Estimates for ideal, clean interfaces

We ran ML-estimated r²SCAN+rVV10 on cubic SrMg(110)/rhombohedral ZnTiO₃(101̄4) (remark: this method failed a lab check: work of separation) and found that its work of separation is 1.7 J/m².

When tetragonal Hf₂Si(101)/rhombohedral Ti₅Al₂C₃(0001) is calculated with ML-estimated r²SCAN+rVV10, the work of separation is 3.7 J/m².

We ran ML-estimated r²SCAN+rVV10 on rhombohedral Mo₃Te₄(101̄1)/cubic V₃Sn(100) and found that its work of separation is 2.2 J/m².

When monoclinic MgWO₄(110)/hexagonal AgCoO₂(0001) is calculated with ML-estimated r²SCAN+rVV10, the work of separation is 0.9 J/m².

When Fm-3m TiC(100) on Fm-3m GeTe(100) is calculated with ML-estimated r²SCAN+rVV10 (remark: this method failed a lab check: work of separation), the work of separation is 1 J/m².

We ran ML-estimated r²SCAN+rVV10 on orthorhombic ZnSiN₂(100)/trigonal SnS₂(0001) and found that its work of separation is 0.5 J/m².

We ran ML-estimated r²SCAN+rVV10 on cubic NbN(100)/hexagonal Ta₂GaC(0001) and found that its work of separation is 3.5 J/m².

We ran ML-estimated r²SCAN+rVV10 on La(111) on VN(110) (rock salt structure) (remark: this method has passed no lab check, and failed one on pairs that react) and found that its work of separation is 3.2 J/m².

When cubic TiIr₃(111)/cubic LaBi(100) is calculated with ML-estimated r²SCAN+rVV10, the work of separation is 2.5 J/m².

When orthorhombic AlInN₂(110) [wurtzite (10-10)]/trigonal SrMg₂As₂(101̄1) is calculated with ML-estimated r²SCAN+rVV10, the work of separation is 1.2 J/m².

We ran ML-estimated r²SCAN+rVV10 on hexagonal Ti₃SiC₂(0001)/cubic NdTe(100) and found that its work of separation is 2.1 J/m².

When Pd(001) on TaN-terminated TaN(0001) (ε-TaN structure) is calculated with ML-estimated r²SCAN+rVV10 (remark: this method has passed no lab check, and failed one on pairs that react), the work of separation is 2.6 J/m².

When rhombohedral RbLuO₂(101̄4)/trigonal SrMg₂As₂(0001) is calculated with ML-estimated r²SCAN+rVV10, the work of separation is 0.8 J/m².

When cubic BaZrO₃(110)/orthorhombic Gd₃NbO₇(100) is calculated with ML-estimated r²SCAN+rVV10, the work of separation is 2 J/m².

When La(111) on MoSi₂(101) (molybdenum disilicide structure) is calculated with ML-estimated r²SCAN+rVV10 (remark: this method has passed no lab check, and failed one on pairs that react), the work of separation is 3.2 J/m².

We ran ML-estimated r²SCAN+rVV10 on Cmcm Pd3S(111) on I41md NbAs(101) and found that its work of separation is 3 J/m².

When V(110) on AlF₃(101̄0) (rhombohedral trifluoride structure) is calculated with ML-estimated r²SCAN+rVV10 (remark: this method failed a lab check: a work of adhesion's change between two substrates), the work of separation is 1.4 J/m².

When monoclinic Cu₆Sn₅(001)/monoclinic NbAs₂(001) is calculated with ML-estimated r²SCAN+rVV10, the work of separation is 2.2 J/m².

When hexagonal Ti₂GaC(0001)/trigonal La₂O₃(0001) is calculated with ML-estimated r²SCAN+rVV10 (remark: this method failed a lab check: work of separation), the work of separation is 2.2 J/m².

We ran ML-estimated r²SCAN+rVV10 on orthorhombic Pd₃Te₂(010)/rhombohedral BiI₃(011̄2) (remark: this method failed a lab check: work of separation) and found that its work of separation is 0.7 J/m².

When orthorhombic NiB(111)/orthorhombic VB(010) is calculated with ML-estimated r²SCAN+rVV10, the work of separation is 4.8 J/m².

When Fd-3m C(111) on R-3m RbSmSe2(0001) is calculated with ML-estimated r²SCAN+rVV10, the work of separation is 0.6 J/m².

We ran ML-estimated r²SCAN+rVV10 on cubic ScNi₂(111)/cubic ScPt₃(111) and found that its work of separation is 4.1 J/m².

When cubic Au(111)/orthorhombic Li₂PdO₂(001) is calculated with ML-estimated r²SCAN+rVV10 (remark: this method failed a lab check: work of separation), the work of separation is 0.7 J/m².

When hexagonal MoSe₂(0001)/cubic CsF(100) is calculated with ML-estimated r²SCAN+rVV10, the work of separation is 0.2 J/m².

We ran ML-estimated r²SCAN+rVV10 on tetragonal In(110)/orthorhombic AuSn₄(010) and found that its work of separation is 0.9 J/m².

When cubic HfC(100)/hexagonal PtSb(101̄0) is calculated with ML-estimated r²SCAN+rVV10, the work of separation is 1 J/m².

When Pm-3m MgAg(100) on Fm-3m PtSn2(110) is calculated with ML-estimated r²SCAN+rVV10, the work of separation is 1.6 J/m².

When Pd(001) on OsO₂(110) (rutile structure) is calculated with ML-estimated r²SCAN+rVV10 (remark: this method has passed no lab check, and failed one on pairs that react), the work of separation is 2.1 J/m².

When CuAu(101) on HfGeO₄(001) (scheelite structure) is calculated with ML-estimated r²SCAN+rVV10 (remark: this method failed a lab check: a work of adhesion's change between two substrates), the work of separation is 0.8 J/m².

When monoclinic NbSb₂(101̄)/W(111) (Pm3̄n) is calculated with ML-estimated r²SCAN+rVV10, the work of separation is 3.1 J/m².

When Pm-3m CsPbBr3(100) on R-3m KErS2(0001) is calculated with ML-estimated r²SCAN+rVV10, the work of separation is 0.4 J/m².